Estimates, from a fitted model

# ML-estimated band gap [eV]; ML-estimated bulk modulus K [GPa]; ML-estimated room-temperature thermal conductivity [W/(cm K)]; ML-estimated formation enthalpy [eV/atom]; ML-estimated melting temperature [kelvin]
BaGa2Te4, 1.41 24.1 0.0108 -0.92 1198
MoNa$_2$O$_3$, 1.51 85 0.053 -2.04 1298
Sr$_5$Bi$_2$O$_8$, 3.09 64 0.0160 -2.48 1649
La3Mo(ClO2)3, 3.36 84 0.0165 -3.08 1610
Lu$_{0.95}$Pr$_{0.05}$AsO$_4$, 5.67 151 0.083 -2.69 1939
Rb$_{0.63}$Cs$_{0.37}$PbCl$_3$, 3.18 18.0 0.00352 -1.64 741
CaNbNO1.8S0.2, 2.03 147 0.0280 -2.44 1832
Sr4Ru3O3S7, 0.57 80 0.0167 -1.59 1360